Rough figures, taken from calculations and perturbed at random.

If approximate PBE0 is used for the Si-vacancy pair (Si_Al–V_Al) in α-Al2O3 (R-3c) (remark: Si_Al–v_Al(+3) can rearrange into a lower defect; the host may rearrange around Si_Al–v_Al(+3); Si_Al–v_Al can rearrange into a lower defect; v_Al(+2) can rearrange into a lower defect; the host may rearrange around v_Al(+2); v_Al can rearrange into a lower defect), the resulting binding energy (positive if they attract) (Si_Al(+1) + v_Al(+2) → Si_Al–v_Al(+3)) is -0.5 eV.
In the approximate r²SCAN description of diffusion of Rh-site Co via Rh vacancies in fcc Rh, the vacancy formation energy is about 2.0 eV.
Estimated unrelaxed work of separation for a largely disordered Sc3Ni electrode on a-HfO2, interfacial oxygen 4.5 nm⁻² (remark: a learned potential made the glass) (approximate r²SCAN): about 3.75 J/m².
Using approximate r²SCAN, we find that the free energy of segregation to grain boundaries for B solute in hcp Co at 500 K is -1.06 eV.
Using approximate r2SCAN+rVV10 with HSE06 band edges, we find that the hole barrier for P4/mmm MnIr(110) on Fm-3m LaN(100) (remark: this method failed a lab check: a barrier's change between two metals on one substrate) is 1.23 eV.
Our approximate r2SCAN+rVV10 with HSE06 band edges estimate of the conduction offset (film less substrate) for TlBr (110) on a trigonal La2O3 (0001) substrate is about -2.53 eV.
Note that the approximate r²SCAN unrelaxed work of separation for W3La on amorphous SiO2 (remark: a learned potential made the glass) is 2.3 J/m².
In the case of Cd in place of Ga at the interface of InAs on GaSb(001) (1.33×10¹⁴ per cm²), the segregation energy (from the interior of GaSb) from approximate r²SCAN is 0.0 eV.
The approximate r2SCAN+rVV10 with HSE06 band edges functional places the valence offset (film less substrate) for InGaP2 (100) [zincblende (110)] on an AgIn5Se8 (001) substrate at 0.27 eV.
Using approximate HSE, we find that the metastable transition level below conduction band (-1/-2) for the F-F pair (F_O–F_O) in alpha-quartz GeO2 (P3121) is 0.29 eV.
The metastable transition level above valence band (-3/-4) obtained with approximate HSE for the Ga-Y pair (Ga_Hf–Y_Hf) in monoclinic ordered Hf0.5Zr0.5O2 (Pc, an ordered alloy) (remark: some electrons of Ga_Hf–Y_Hf(-4) may be the host's own; the host may rearrange around Ga_Hf–Y_Hf(-4)) is about 5.50 eV.
Within the approximate r²SCAN approximation, the energy relative to the main interface site (in place of Si, in the second atomic layer of Si) for a substitutional Al impurity (Ge or Si site) at the Ge-on-Si(111) interface (1.95×10¹⁴ per cm²) takes the value 0.49 eV.
In the approximate r²SCAN description of diffusion of Al-site Mn via Al vacancies in fcc Al, the solute-vacancy binding energy (positive if they attract) is 0.0 eV.
For the binding energy (positive if they attract) (Mg_Sc(-1) + H_i(+1) → Mg_Sc–H_i(0)) for Mg on Sc's site next to interstitial H in cubic Sc2O3 (Ia-3), the approximate HSE value is about 0.21 eV.
Checked the approximate r²SCAN valence band offset (In0.5Al0.5As less InP) for the In0.5Al0.5As/InP(001) interface and got about 0.4 eV.
Entry for substitutional Sn on Si site 1 (3 Ti, 2 Ge and 1 Si neighbors) in plane 1 of the amorphous Ti0.62(Si,Ge)0.38/Si0.5Ge0.5 interface (sample 3): approximate r2SCAN (VASP, relaxed, force limit: 0.1, k points: 4, spin orbit: False) segregation energy from the bulk = -0.49 eV.
The approximate r2SCAN+rVV10 with HSE06 band edges data give the hole barrier for a NbSi2 (0001)/BaTe3 (101) Schottky contact (remark: this method failed a lab check: a barrier's change between two metals on one substrate) as 0.6 eV.
